Machine-learning estimates, not calculations

ML-r2SCAN+rVV10 gives Ag$_3$PS$_4$(010) grown on NdNbO$_4$(22-1) a work of separation of 0.8 J/m².
ML-r2SCAN+rVV10 gives Pm-3m HfRu(100) on Pmc21 AlInN2(010) [wurtzite (10-10)] (remark: this method failed a lab check: work of separation) a work of separation of 3.4 J/m².
ML-r2SCAN+rVV10 predicts that Hf$_5$Al$_3$N(0001) grown on BaH$_2$(001) (remark: this method failed a lab check: work of separation) has a work of separation of 1.8 J/m².
ML-r2SCAN+rVV10 gives TbZn(100) grown on MgB$_2$(10-10) a work of separation of 3.7 J/m².
ML-r2SCAN+rVV10 predicts that R-3m Ba3As2O8(0001) on P63/mmc Na3P(10-10) has a work of separation of 0.6 J/m².
ML-r2SCAN+rVV10 gives I41/amd Mo2N(001) on I4/mmm MoSi2(001) a work of separation of 3.3 J/m².
ML-r2SCAN+rVV10 gives W$_5$Si$_3$(110) grown on KH(110) (remark: this method failed a lab check: work of separation) a work of separation of 1.2 J/m².
ML-r2SCAN+rVV10 predicts that YbHg(100) grown on SiC(110) [F-43m] (remark: this method failed a lab check: work of separation) has a work of separation of 2.5 J/m².
ML-r2SCAN+rVV10 gives the interface between Tl(0001) and LiF(110) (remark: this method failed a lab check: a work of adhesion's change between two substrates) a work of separation of 0.3 J/m².
ML-r2SCAN+rVV10 predicts that TiH$_2$(112) grown on Co$_2$FeAl(100) has a work of separation of 3.4 J/m².
ML-r2SCAN+rVV10 gives Na(100) grown on CaAg(001) a work of separation of 0.8 J/m².
ML-r2SCAN+rVV10 predicts that LuPd(110) grown on CdTe(110) (remark: this method failed a lab check: work of separation) has a work of separation of 1.5 J/m².
ML-r2SCAN+rVV10 predicts that Ti$_2$GaN(0001) grown on SrTiO$_3$(110) (remark: this method failed a lab check: work of separation) has a work of separation of 2.8 J/m².
ML-r2SCAN+rVV10 predicts that NaHoS$_2$(0001) grown on SrIn$_2$P$_2$(0001) has a work of separation of 0.9 J/m².
ML-r2SCAN+rVV10 predicts that Pm-3m TmTl(110) on P63/mmc Ta3AlC2(0001) has a work of separation of 3.1 J/m².
ML-r2SCAN+rVV10 predicts that C2/m CoGe(110) on Fm-3m PbS(100) (remark: this method failed a lab check: work of separation) has a work of separation of 1.4 J/m².